Machine-learning estimates, not calculations

Calculations on Pm-3m NdCd(111) on Pm-3m PrHg(111) with estimated r²SCAN+rVV10 yield a work of separation of 2.53 J/m².
Calculations on Pb(001) on a fluorite-type CeO$_2$(111) substrate with estimated r²SCAN+rVV10 (remark: this method failed a lab check: a work of adhesion's change between two substrates) yield a work of separation of 0.68 J/m².
Calculations on I4/mcm Ta2Si(101) on Pm-3m FeNi3(100) with estimated r²SCAN+rVV10 yield a work of separation of 4.71 J/m².
With estimated r²SCAN+rVV10, we obtain for orthorhombic PtGe$_2$(101) grown on δ-NbN(100) a work of separation of 1.93 J/m².
Calculations on cubic Na$_2$Se(110) grown on cubic InSb(110) with estimated r²SCAN+rVV10 yield a work of separation of 0.77 J/m².
Calculations on A15 Nb$_3$Au(100) grown on tetragonal Ba$_3$SiO$_5$(112) with estimated r²SCAN+rVV10 (remark: this method failed a lab check: work of separation) yield a work of separation of 1.15 J/m².
With estimated r²SCAN+rVV10, we obtain for B2 ErMg(111) grown on hexagonal Tm(0001) a work of separation of 2.35 J/m².
With estimated r²SCAN+rVV10, we obtain for cubic YbHg(110) grown on rhombohedral Ga$_2$O$_3$(01$\bar{1}$2) (remark: this method failed a lab check: work of separation) a work of separation of 2.1 J/m².